Properties predicted by machine learning for materials that may not exist

When lithium at the zinc position in ZnGeSbP (Cc) is calculated with ML-DD-RSH-CAM (remark: further charges may be stable), the charge-state transition level (0/-) referenced to the VBM is 0.00 eV.
When antisite sodium on the magnesium sublattice in NaMg2InF8 (Cmmm) is calculated with ML-HSE06 (remark: further charges may be stable), the charge-state transition level (0/-) referenced to the VBM is 1.43 eV.
When manganese at the zirconium position in lanthanum zirconium oxide (C2/m) is calculated with ML-HSE06 (remark: further charges may be stable), the charge-state transition level (0/-) referenced to the VBM is 2.43 eV.
We ran ML-HSE06 on vanadium at the tantalum position in alumotantite (aluminum orthotantalate) (remark: further charges may be stable) and found that its charge-state transition level (0/-) referenced to the VBM is 2.38 eV.
When As on O's site in Sr4Hf3SnO12 (P-1) is calculated with ML-HSE06 (remark: further charges may be stable), the charge-state transition level (0/-) referenced to the VBM is 3.22 eV.
When antisite magnesium on the titanium sublattice in MnMgTiO4 (C2) is calculated with ML-r2SCAN with HSE06 band edges (remark: further charges may be stable), the charge-state transition level (0/-) referenced to the VBM is 0.59 eV.
When lithium at the magnesium position in ordered Mg0.75Cd0.25Te (P-43m) is calculated with ML-r2SCAN+rVV10 with HSE06 band edges (remark: further charges may be stable), the charge-state transition level (0/-) referenced to the VBM is 0.55 eV.
We ran ML-HSE06 on nitrogen at the oxygen position in BaSnSi3O9 (P-6c2) (remark: further charges may be stable) and found that its charge-state transition level (0/-) referenced to the VBM is 2.60 eV.
When arsenic at the sulfur position in Cu2ZnSnOS3 (P1) is calculated with ML-HSE06 (remark: further charges may be stable), the charge-state transition level (0/-) referenced to the VBM is 0.52 eV.
When a missing oxygen atom in TlTaWO6 (Ima2) is calculated with ML-HSE06 (remark: further charges may be stable), the charge-state transition level (0/-) referenced to the VBM is 3.74 eV.
We ran ML-r2SCAN+rVV10 with HSE06 band edges on O on F's site in AgC6F5 (Cmcm) (remark: further charges may be stable) and found that its charge-state transition level (0/-) referenced to the VBM is 2.01 eV.
We ran ML-HSE06 on sulfur at the oxygen position in La3Sn3O10 (P42/mnm) (remark: further charges may be stable) and found that its charge-state transition level (0/-) referenced to the VBM is 0.85 eV.
When a missing boron atom in Ba6SrHf(BO3)6 (R-3) is calculated with ML-r2SCAN with HSE06 band edges (remark: further charges may be stable), the charge-state transition level (0/-) referenced to the VBM is 2.30 eV.
When Ag vacancy in AgIn3P2Te2 (P-4m2) is calculated with ML-DD-RSH-CAM (remark: further charges may be stable), the charge-state transition level (0/-) referenced to the VBM is 0.03 eV.
When antisite nitrogen on the oxygen sublattice in As4ON6 (Pnnm) is calculated with ML-HSE06 (remark: further charges may be stable), the charge-state transition level (0/-) referenced to the VBM is 1.22 eV.
We ran ML-DD-RSH-CAM on a missing phosphorus atom in NiPSe (Pbcn) (remark: further charges may be stable) and found that its charge-state transition level (0/-) referenced to the VBM is 0.81 eV.
When niobium at the molybdenum position in Sc14Cu2Mo7S3O54 (P1) is calculated with ML-r2SCAN with HSE06 band edges (remark: further charges may be stable), the charge-state transition level (0/-) referenced to the VBM is 1.02 eV.
When Sb on Te's site in HgZn3Te4 (Pmn21) is calculated with ML-HSE06 (remark: further charges may be stable), the charge-state transition level (0/-) referenced to the VBM is 0.17 eV.
We ran ML-r2SCAN with HSE06 band edges on nitrogen at the sulfur position in orthorhombic silver gallium disulfide (remark: further charges may be stable) and found that its charge-state transition level (0/-) referenced to the VBM is 0.69 eV.
When a missing cesium atom in Cs2ZnZrS4 (I-42m) is calculated with ML-r2SCAN with HSE06 band edges (remark: further charges may be stable), the charge-state transition level (0/-) referenced to the VBM is 0.73 eV.
When scandium at the indium position in Sr12AlIn7P16 (Fddd) is calculated with ML-HSE06 (remark: further charges may be stable), the charge-state transition level (0/-) referenced to the VBM is 1.78 eV.
When germanium at the gallium position in MgGaF5 (C2221) is calculated with ML-r2SCAN with HSE06 band edges (remark: further charges may be stable), the charge-state transition level (0/-) referenced to the VBM is 6.52 eV.
We ran ML-r2SCAN+rVV10 with HSE06 band edges on Ni on Zr's site in Zr2SeS3 (C2/m) (remark: further charges may be stable) and found that its charge-state transition level (0/-) referenced to the VBM is 0.59 eV.
When nitrogen at the oxygen position in zinc tin trioxide (R3c) is calculated with ML-HSE06 (remark: further charges may be stable), the charge-state transition level (0/-) referenced to the VBM is 2.19 eV.
When magnesium at the neodymium position in NdMoO4Br (P-1) is calculated with ML-r2SCAN with HSE06 band edges (remark: further charges may be stable; 4f levels left out), the charge-state transition level (0/-) referenced to the VBM is 1.09 eV.
When arsenic at the selenium position in NaSmSe2 (R-3m) is calculated with ML-r2SCAN+rVV10 with HSE06 band edges (remark: further charges may be stable; 4f levels left out), the charge-state transition level (0/-) referenced to the VBM is 0.92 eV.
We ran ML-HSE06 on Li on Mg's site in BaMg2P2 (P-3m1) (remark: further charges may be stable) and found that its charge-state transition level (0/-) referenced to the VBM is 0.13 eV.
When carbon at the nitrogen position in YSi3N5 (P212121) is calculated with ML-HSE06 (remark: further charges may be stable), the charge-state transition level (0/-) referenced to the VBM is 1.72 eV.
When carbon at the nitrogen position in Sr2VN3 (C2/c) is calculated with ML-r2SCAN with HSE06 band edges (remark: further charges may be stable), the charge-state transition level (0/-) referenced to the VBM is 1.00 eV.
When magnesium at the aluminum position in ordered Ga0.2Al0.8Sb (Imm2) is calculated with ML-HSE06 (remark: further charges may be stable), the charge-state transition level (0/-) referenced to the VBM is 0.02 eV.
When gold at the selenium position in Nb2Pd3Se8 (Pbam) is calculated with ML-r2SCAN with HSE06 band edges (remark: further charges may be stable), the charge-state transition level (0/-) referenced to the VBM is 0.65 eV.
We ran ML-r2SCAN with HSE06 band edges on a missing oxygen atom in C18H30O24Zn3 (C2) (remark: further charges may be stable) and found that its charge-state transition level (0/-) referenced to the VBM is 5.05 eV.